Properties predicted by machine learning for real and hypothetical materials

Zr(0001) on Mo-ended Mo3Si(001) (A15 structure) was studied in ML-r2SCAN+rVV10 (remark: this method failed a lab check), where its work of interfacial separation per unit area equals 4.2 J/m^2.

the Mn impurity in Al at T = 450 K was studied in ML-r²SCAN, where its Gibbs free energy of grain boundary segregation equals -0.1 eV.

The (131) surface of LiNi2Ir (C2/m) was studied in ML-r²SCAN, where its work function Φ equals 4.3 eV.

Y₆Bi₅ (C2/m, No. 12) was studied in ML-r²SCAN, where its bulk modulus B equals 55 GPa.

the ZnCu₂Sb(111) surface (I4/mmm, No. 139) was studied in ML-r²SCAN, where its work function Φ equals 4.5 eV.

Within ML-r2SCAN+rVV10 on a learned potential's paths, C vacancy hopping in C₄H₆N₆O (Cc, No. 9) (ion charge: -1, path: the easiest) is found to have an E_m of 1.1 eV.

Within ML-r2SCAN+rVV10, Rb₂PbSn₂Se₄ (C2/m, No. 12) is found to have a m_e* of 0.4 m_e.

Within ML-r2SCAN with HSE06 band edges, O on N's site in Ca6AlN5 (P63/mcm) (remark: further charges may be stable) is found to have a (+/0) charge transition level above the VBM of 1.7 eV.